Surrogate-model predictions

Task: estimate the estimated r2SCAN+rVV10 result for Au(111) (Fm-3m) on top of CaNb2O6(100) (Pbcn) (remark: this method failed a lab check: work of separation).
Answer: work per unit area to separate the interface into two free surfaces 0.57 J m⁻²